According to ML-r2SCAN meta-GGA, Cs1 S8 Sc5 (P1) has a high-frequency dielectric constant ε∞ of 6.01.